{"formula": "orthorhombic SrSbF5", "sg": "Pbcm", "xc": "ML-DFT (r2SCAN)", "me* [mₑ]": 0.93}